- P-3m1 BaMg2Bi2(0001)/I-4 InPS4(100): ML-r2SCAN+rVV10 with HSE06 band edges valence band lineup (BaMg2Bi2 measured from InPS4) 2.80 eV
- Cu alloyed with Hf (T = 500 K): ML-r2SCAN Gibbs energy of GB segregation -0.86 eV
- Bi2O3(010) (bismite structure)–Pb(111) interface: ML-r2SCAN+rVV10 with HSE06 band edges n-type barrier height 1.12 eV
- NaNS (Cc): ML-r2SCAN electronic contribution to the dielectric constant 3.15